## Ca$_4$ZrTa$_3$N$_8$ in R$\bar{3}$m
ML-DFT (r2SCAN) results
ε″ (interband, 1.25 eV): 0.92

## Sc$_8$NiIn$_3$ in P6$_3$mc
ML-DFT (r2SCAN) results
ε″ (interband, 1.25 eV): 31.1

## MgZrTiIr in F$\bar{4}$3m
ML-DFT (r2SCAN) results
ε″ (interband, 1.25 eV): 29.4

## Cu$_4$Au$_7$Ni in P$\bar{3}$m1
ML-DFT (r2SCAN) results
ε″ (interband, 1.25 eV): 14.0

## CaMg$_3$Pd$_2$ in Fd$\bar{3}$m
ML-DFT (r2SCAN) results
ε″ (interband, 1.25 eV): 24.6

## La2TcPtAl4 in R-3m
ML-DFT (r2SCAN) results
ε″ (interband, 1.25 eV): 24.6

## Sr$_6$InAl$_2$ in P$\bar{6}$2m
ML-DFT (r2SCAN) results
ε″ (interband, 1.25 eV): 23.4

## La2Ni4GaGe3 in P-3
ML-DFT (r2SCAN) results
ε″ (interband, 1.25 eV): 19.7

## AuNiS$_2$ in P$\bar{3}$m1
ML-DFT (r2SCAN) results
ε″ (interband, 1.25 eV): 12.2

## YZr$_2$Se$_4$ in C2/m
ML-r2SCAN+rVV10 results
ε″ (interband, 1.25 eV): 9.9

## Pt$_2$TeAg$_3$ in Pmc2$_1$
ML-DFT (r2SCAN) results
ε″ (interband, 1.25 eV): 24.5

## ScZn$_4$Al$_2$ in Cmmm
ML-DFT (r2SCAN) results
ε″ (interband, 1.25 eV): 36.2